# Output of a DFT surrogate for possibly hypothetical materials

[ML-r2SCAN+U] hexagonal CsPtRh3O8 (space group No. 194), neutral oxygen vacancy defect (v_O), oxygen chemical potential at its upper limit: energy of formation = 2.2 eV
[ML-DFT (r2SCAN)] orthorhombic Sc3MnN (space group No. 63), neutral nitrogen vacancy defect (v_N), nitrogen chemical potential at its upper limit: energy of formation = 4.3 eV
[ML-r2SCAN+rVV10] orthorhombic Cs2NaVS4 (space group No. 70), neutral vanadium vacancy defect (Va_V), vanadium chemical potential at its upper limit: energy of formation = 6.1 eV
[ML-DFT (r2SCAN)] Ca3In2Si3O12 garnet, neutral oxygen vacancy defect (v_O), oxygen chemical potential at its upper limit: energy of formation = 5.7 eV
[ML-DFT (r2SCAN)] tetragonal LaCr2Rh2 (space group No. 139), neutral chromium vacancy defect (v_Cr), chromium chemical potential at its upper limit: energy of formation = 1.3 eV
[ML-DFT (r2SCAN)] tetragonal ErBi17Mo6Se12 (space group No. 81), neutral erbium vacancy defect (v_Er), erbium chemical potential at its upper limit: energy of formation = 4.3 eV
[ML-r2SCAN+rVV10] tetragonal HfSn15Se8S24 (space group No. 137), neutral sulfur vacancy defect (v_S), sulfur chemical potential at its upper limit: energy of formation = 1.5 eV
[ML-DFT (r2SCAN)] monoclinic La2Cr2C2N (space group No. 12), neutral chromium vacancy defect (v_Cr), chromium chemical potential at its upper limit: energy of formation = 2.2 eV
[ML-DFT (r2SCAN)] La2Zr2N3 (space group C2/m), neutral N vacancy, N-rich: energy of formation = 4.2 eV
[ML-DFT (r2SCAN)] cubic Sc3Au (space group No. 221), neutral gold vacancy defect (v_Au), gold chemical potential at its upper limit: energy of formation = 3.5 eV
[ML-DFT (r2SCAN)] tetragonal Cu2HgSbSe4 (space group No. 121), neutral copper vacancy defect (v_Cu), copper chemical potential at its upper limit: energy of formation = 0.4 eV
[ML-DFT (r2SCAN)] Rh19Al16Si26 (space group I4/mmm), neutral Rh vacancy, Rh-rich: energy of formation = 0.5 eV
[ML-DFT (r2SCAN)] Mg16HfTi7O32 (space group C2), neutral Hf vacancy, Hf-rich: energy of formation = 15.7 eV
[ML-DFT (r2SCAN)] monoclinic MgCo3Ir2W2 (space group No. 12), neutral iridium vacancy defect (v_Ir), iridium chemical potential at its upper limit: energy of formation = 2.5 eV
[ML-DFT (r2SCAN)] Na3Sr3Au2 (space group P-62m), neutral Na vacancy, Na-rich: energy of formation = 0.4 eV
[ML-r2SCAN+rVV10] monoclinic Li9Ca2Ga3P14 (space group No. 11), neutral phosphorus vacancy defect (v_P), phosphorus chemical potential at its upper limit: energy of formation = 1.3 eV
[ML-DFT (r2SCAN)] orthorhombic MgAu6Zn5 (space group No. 65), neutral gold vacancy defect (v_Au), gold chemical potential at its upper limit: energy of formation = 0.5 eV
[ML-DFT (r2SCAN)] tetragonal LaRh2Cu2 (space group No. 129), neutral copper vacancy defect (v_Cu), copper chemical potential at its upper limit: energy of formation = 0.9 eV
[ML-DFT (r2SCAN)] triclinic ScZr3N5 (space group No. 2), neutral zirconium vacancy defect (v_Zr), zirconium chemical potential at its upper limit: energy of formation = 9.1 eV
[ML-DFT (r2SCAN)] tetragonal Ra2TiSi2O8 (space group No. 100), neutral silicon vacancy defect (v_Si), silicon chemical potential at its upper limit: energy of formation = 12.5 eV
[ML-DFT (r2SCAN)] tetragonal Y3Ru2Mn (space group No. 123), neutral yttrium vacancy defect (v_Y), yttrium chemical potential at its upper limit: energy of formation = 2.8 eV
[ML-r2SCAN+rVV10] cubic HfCu4Ag (space group No. 216), neutral copper vacancy defect (v_Cu), copper chemical potential at its upper limit: energy of formation = 1.3 eV
[ML-r2SCAN+rVV10] orthorhombic NpS3 (space group No. 63), neutral sulfur vacancy defect (v_S), sulfur chemical potential at its upper limit: energy of formation = 0.8 eV
[ML-DFT (r2SCAN)] AlF3 (space group R-3c), neutral Al vacancy, Al-rich: energy of formation = 16.5 eV
[ML-DFT (r2SCAN)] triclinic Cu3W2O9 (space group No. 2), neutral oxygen vacancy defect (v_O), oxygen chemical potential at its upper limit: energy of formation = 2.7 eV
[ML-DFT (r2SCAN)] orthorhombic Na2Mg30Zn8O39 (space group No. 65), neutral oxygen vacancy defect (v_O), oxygen chemical potential at its upper limit: energy of formation = 5.5 eV
[ML-DFT (PBEsol)] triclinic Y7TiGeW7O32 (space group No. 1), neutral oxygen vacancy defect (v_O), oxygen chemical potential at its upper limit: energy of formation = 4.4 eV
[ML-DFT (r2SCAN)] P2O5 (space group C2/c), neutral O vacancy, O-rich: energy of formation = 3.7 eV
[ML-r2SCAN+rVV10] monoclinic CeScTaS5 (space group No. 8), neutral sulfur vacancy defect (v_S), sulfur chemical potential at its upper limit: energy of formation = 3.5 eV
[ML-DFT (r2SCAN)] triclinic Zr4Er2H9 (space group No. 2), neutral hydrogen vacancy defect (v_H), hydrogen chemical potential at its upper limit: energy of formation = 1.3 eV
[ML-r2SCAN+rVV10] SiAsTe3 (space group R-3), neutral As vacancy, As-rich: energy of formation = 1.0 eV
[ML-r2SCAN+rVV10] ZrSnS4 (space group C2/m), neutral S vacancy, S-rich: energy of formation = 1.3 eV